Machine-learning estimates, not calculations

With estimated HSE06, we obtain for the Be_i-O_i complex in monoclinic HfO2 [P21/c] a binding energy (positive if they attract) (Be_i(+2) + O_i(-2) → Be_i–O_i(0)) of 1.69 eV.